Estimates, from a fitted model

Each compound, then its ML-estimated elastic stiffness constant C44 [GPa]
La4Co3In16 is 35.2